Formula & Symmetry & System & Functional & Remark & Result \\
\hline
gold (001)/aluminum nitride (10$\bar{1}$0) stack & - & - & ML-r2SCAN+rVV10 with HSE06 band edges & - & Schottky barrier Φ$_n$ 3.43 eV \\
NbMnVRu3InSn & P4/nmm & (201) surface & ML-DFT (PBEsol) & - & specific surface energy 2.27 J m⁻² \\
amorphous Hf86Y14 oxide & - & - & ML-r2SCAN meta-GGA & a learned potential made the glass & static k value 19.2 \\
amorphous Si57Al16Ta17Co10 oxide & - & - & ML-r2SCAN meta-GGA & a learned potential made the glass & static k value 6.05 \\
β-Al$_{0.75}$In$_{0.5}$Ga$_{0.75}$O$_3$/β-(In$_x$Ga$_{1-x}$)$_2$O$_3$ (x = 0.25) heterostructure grown on β-In$_2$O$_3$(001) & - & - & an ML model of a dielectric-dependent hybrid + SOC & this method failed a lab check & E$_c$(β-In$_{0.5}$Ga$_{1.5}$O$_3$) - E$_c$(β-Al$_{0.75}$In$_{0.5}$Ga$_{0.75}$O$_3$) -0.38 eV \\
monoclinic cesium tin hydride (Cs$_3$SnH$_6$) & C2/c & (111) slab, from the bulk band edges & ML-r2SCAN+U+rVV10 & - & E$_{vac}$ − E$_{VBM}$ 3.09 eV \\
In$_x$Ga$_{1-x}$As (x = 0.3125)/gallium arsenide heterostructure grown on InP(001) & - & - & ML-HSE06 + SOC & this method failed a lab check & E$_v$(In$_{0.3125}$Ga$_{0.6875}$As) - E$_v$(GaAs) -0.10 eV \\
orthorhombic Sc$_3$RuNb$_3$ intermetallic & Pnma & neutral vacant Sc site, Sc-rich & ML-r2SCAN meta-GGA & - & ΔE$_f$ 2.58 eV \\
strontium hafnate/PbTi$_x$Ge$_{1-x}$O$_3$ (x = 0.5) heterostructure grown on PrScO$_3$(001) & - & - & an ML model of a dielectric-dependent hybrid + SOC & this method failed a lab check & E$_v$(SrHfO$_3$) - E$_v$(PbTi$_{0.5}$Ge$_{0.5}$O$_3$) -1.41 eV \\
c-BN (110) contacted by trinickel silicide & - & - & ML-r2SCAN with HSE06 band edges & this method failed a lab check & Schottky barrier Φ$_n$ 2.98 eV \\
monoclinic La$_3$VO$_8$H$_3$ & P2$_1$/m & migration of the H interstitial, ion charge: 2, path: the easiest & ML-r2SCAN+U on a learned potential's paths & - & barrier height for migration 0.59 eV \\
amorphous 72.6HfO$_2$-22.1MgO-2.6Nb$_2$O$_5$-2.6Al$_2$O$_3$ (mol%) & - & - & ML-r2SCAN+rVV10 & a learned potential made the glass & modulus of elasticity in tension 143 GPa \\
triclinic C$_8$H$_8$BrNO$_4$Cr & P$\bar{1}$ & - & ML-r2SCAN+rVV10 & - & electron effective mass 11.7 m_e \\
monoclinic CdF$_2$·2H$_2$O & C2/m & - & ML-r2SCAN+rVV10 & - & electron effective mass 0.49 m_e \\
rhombohedral palladium tin telluride (PdSn$_2$Te) & R3m & - & ML-HSE06 hybrid DFT & - & estimated electronic band gap 0.00 eV \\
monoclinic Be$_{12}$MnCa$_9$PoO$_{27}$(011) surface & P2$_1$/c & - & ML-r2SCAN meta-GGA & - & E$_{vac}$ − E$_{VBM}$ 4.63 eV \\
amorphous 83.5ZrO$_2$-13.4TiO$_2$-3.1P$_2$O$_5$ (mol%) & - & - & ML-r2SCAN meta-GGA & a learned potential made the glass & static k value 22.5 \\
monoclinic cesium silver hafnium sulfide (CsAgHfS$_3$) & P2$_1$/m & (100) slab & ML-r2SCAN+rVV10 & - & E$_{vac}$ − E$_{VBM}$ 1.96 eV \\
W(Hf) alloy at 750 K & - & - & ML-r2SCAN meta-GGA & - & segregation free energy at grain boundaries (ΔF$_{seg}$) -0.63 eV \\
gallium arsenide (110) contacted by IrSn & - & - & ML-r2SCAN meta-GGA & - & interface energy per unit area 0.77 J m⁻² \\
orthorhombic scandium palladium platinum oxide (Sc$_6$Pd$_2$PtO$_{15}$) & Cmm2 & - & ML-r2SCAN+rVV10 & - & estimated electronic band gap 1.36 eV \\
a-As$_{25}$Ge$_{10}$Sb$_3$Te$_{62}$ & - & - & ML-r2SCAN meta-GGA & a learned potential made the glass & static k value 25.7 \\
tetragonal sodium cadmium gallium telluride (NaCd$_2$GaTe$_4$) & I$\bar{4}$2m & (102) slab & ML-RPBE & - & *CO adsorption energy ΔE from RPBE -0.16 eV \\
La5BiAs4 & R-3m & - & ML-r2SCAN+rVV10 & - & estimated electronic band gap 0.00 eV \\
lead (001)/beryllium oxide (10$\bar{1}$0) stack & - & - & ML-r2SCAN+rVV10 with HSE06 band edges & - & Schottky barrier Φ$_n$ 5.03 eV \\
β-(Al$_x$Ga$_{1-x}$)$_2$O$_3$ (x = 0.25)/β-Al$_x$Lu$_{1-x}$ScTe$_3$ (x = 0.5) heterostructure grown on β-Al$_{0.75}$In$_{0.5}$Ga$_{0.75}$O$_3$(010) & - & - & an ML model of a dielectric-dependent hybrid + SOC & this method failed a lab check & E$_c$(β-Al$_{0.5}$Lu$_{0.5}$ScTe$_3$) - E$_c$(β-Al$_{0.5}$Ga$_{1.5}$O$_3$) -0.24 eV \\
tetragonal yttrium holmium manganese silicide (YHoMn$_2$Si$_2$) & P4mm & - & ML-r2SCAN meta-GGA & - & modulus of rigidity (G) 62 GPa \\
orthorhombic Si$_3$GeTe$_8$O$_{24}$ & P2$_1$2$_1$2$_1$ & native O interstitial & ML-r2SCAN with HSE06 band edges & further charges may be stable & transition level ε(0/+1) measured from the VBM 1.11 eV \\
SbI$_3$ homobilayer & - & - & ML-r2SCAN+rVV10 & this method failed a lab check & work of separation 0.192 J m⁻² \\
monoclinic C$_4$H$_5$N$_5$O$_2$ & P2$_1$/c & - & ML-G0W0 with spin-orbit coupling & - & estimated electronic band gap 5.99 eV \\
trigonal thallium bismuth oxide (TlBi$_2$O$_6$) & P$\bar{3}$1m & (0001) slab & ML-r2SCAN meta-GGA & - & specific surface energy 0.35 J m⁻² \\
osmium/a-HfSiO$_4$ interface & - & - & ML-r2SCAN meta-GGA & a learned potential made the glass & work of separation W$_{sep}$ without relaxation 1.08 J m⁻² \\